Estimated by a model fitted to DFT

m-hafnia, W$_\text{Hf}$–C$_\text{i}$
functional: ML-predicted HSE
E$_{bind}$ (positive if bound) for W$_\text{Hf}^{0}$ + C$_\text{i}^{0}$ → (W$_\text{Hf}$–C$_\text{i}$)$^{0}$: 1.47 eV